Calculated results with some random noise added

monoclinic HfO2 (space group P21/c), In on Hf's site next to Nb on Hf's site / approximate hybrid DFT (HSE06) / binding energy of the complex (positive means attraction) for EF at the CBM -0.36 eV